A fitted model's guesses for materials that may not exist (not first-principles results)

Compound, Functional, Remark, Material density [g/cm3]
amorphous Fe50B17Si24Zr9, ML-r2SCAN meta-GGA, a learned potential made the glass, 6.34
glassy Te69Ge24Se7, ML-r2SCAN+rVV10, a learned potential made the glass, 5.32
amorphous In48Te52, ML-r2SCAN+rVV10, a learned potential made the glass, 5.84
glassy Al0.59Zr0.41O0.94N0.51, ML-r2SCAN+rVV10, a learned potential made the glass, 4.29
glassy HfO2-Nb2O5 (molar ratio 89.5:10.5), ML-r2SCAN+rVV10, a learned potential made the glass, 8.49
glassy La0.67Si0.26Nb0.07O0.89N0.54, ML-r2SCAN+rVV10, a learned potential made the glass, 5.61
glassy SiO2-Ta2O5 (molar ratio 85.7:14.3), ML-r2SCAN+rVV10, a learned potential made the glass, 3.58
glassy Se61Ge23As16, ML-r2SCAN+rVV10, a learned potential made the glass, 4.26
melt-quenched amorphous Co82Hf12B6, ML-r2SCAN meta-GGA, a learned potential made the glass, 10.00
melt-quenched amorphous Cu50Co28B11Mo11, ML-r2SCAN meta-GGA, a learned potential made the glass, 8.80
glassy SiO2-Li2O (molar ratio 86.4:13.6), ML-r2SCAN+rVV10, a learned potential made the glass, 2.28
amorphous Si93Zr7 oxynitride with 26% N, ML-r2SCAN+rVV10, a learned potential made the glass, 2.68